Compound & Space group & Theory & Interband ε2 (3 eV) \\
\hline
FeTaC & No. 123 & ML-r2SCAN & 15.6 \\
Pd8La3Sc & No. 160 & ML-r2SCAN & 15.5 \\
CuMo2Ti & No. 216 & ML-r2SCAN & 22.3 \\
SmCoBi & P63/mmc & ML-r2SCAN & 11.9 \\
RhIr4Ca2Sb3 & No. 115 & ML-r2SCAN & 10.4 \\
AuNi5Te8 & No. 216 & ML-r2SCAN & 9.2 \\
Al6Ni5 & No. 71 & ML-r2SCAN & 11.6 \\
NdAg4Cd & F-43m & ML-r2SCAN & 9.6 \\
CaBa3Te2O9 & No. 164 & ML-r2SCAN & 0.557 \\
Sn5NbZr6 & No. 71 & ML-r2SCAN & 15.4 \\
Sc4Ni5Sn6Ir5 & I4mm & ML-r2SCAN & 13.7 \\
CeCuIn & P-62m & ML-r2SCAN & 12.5 \\
Ba2Zn5Sb4W15 & No. 69 & ML-r2SCAN & 18.3 \\
Ga4Co3Li & No. 47 & ML-r2SCAN & 10.4 \\
Ta3O2Ge & P63/mmc & ML-r2SCAN & 14.4 \\
Au5C2Ga2 & C2/m & ML-r2SCAN & 10.5 \\